At the ML-r2SCAN level, Y$_{5}$Mg$_{2}$Ni$_{2}$Sn$_{7}$Au$_{3}$ in P31m, no. 157 shows a plasma frequency ω$_{p}$ of 2.46 eV.
At the ML-r2SCAN+rVV10 with HSE06 band edges level, orthorhombic Pd$_{2}$B(110)/tetragonal CdZnTe$_{2}$(100) [zincblende (110)] (remark: this method failed a lab check) shows a barrier height Φ$_{Bn}$ of 0.90 eV.
At the ML-r2SCAN with HSE06 band edges level, substitutional N on the S site (N$_\text{S}$) in RhSbS$_{3}$ in Pnma, no. 62 (in the growth that favours it most) (remark: further charges may be stable) shows an E$_{form}$ (E$_{F}$ at midgap) of 2.64 eV.
According to ML-r2SCAN+rVV10 with HSE06 band edges, 1L-Sb$_{2}$Te$_{3}$ in contact with TiTe$_{2}$ (remark: this method failed a lab check) has a barrier height Φ$_{Bn}$ of 0.39 eV.